Estimates, from a fitted model

For each compound: ML-estimated highest Raman-active frequency [cm-1]; ML-estimated Debye temperature θ_D [K]
CaIr0.23Rh0.77O3 | 673, 445
K3ErI6 | 168, 117
Sr2Fe0.87Ni0.13TeO6 | 760, 437
CuEr2O12Si4 | 1138, 471
LaCdO2 | 470, 307
Cs2Ca2Si6O15 | 1157, 441
Pr3V3Cr2O18 | 993, 361
ErBSe3 | 742, 225
Nb5S2 | 404, 360
SeBr2O | 748, 124
ordered NaSe0.5S1.5 | 422, 231
Fe3CuIr4S13 | 406, 317
NdFe3(GaO3)4 | 732, 540
Pb0.384Tl0.016Sn0.4In0.2Te | 49.2, 174
K2CuCl4 (P4/mmm) | 331, 190
Sr2Fe0.15Ni0.85Te0.91O6 | 753, 398